Estimated by a model fitted to DFT

Task: estimate the ML-predicted HSE result for V$_\text{Si}$-mediated Pd$_\text{Si}$ diffusion in cubic silicon (Fd-3m) (diamond-cubic, q=+2).
Answer: migration barrier 1.7 eV

Q: What does estimated r²SCAN give for W migration by the interstitial mechanism in Y2O3 (Ia-3) (bixbyite, charge +1)?
A: The migration barrier is 1.94 eV.

Task: estimate the ML-predicted HSE result for Sc on Al's site next to interstitial Be in wurtzite AlN (P63mc).
Answer: binding energy (positive if they attract) (Fermi level at mid-gap) 0.36 eV

Task: estimate the ML-estimated HSE result for a defect pair of a Be interstitial and a K interstitial in orthorhombic hafnia (Pca2$_1$).
Answer: binding energy (positive if they attract) (Be_i(-2) + K_i(-1) → Be_i–K_i(-3)) 0.53 eV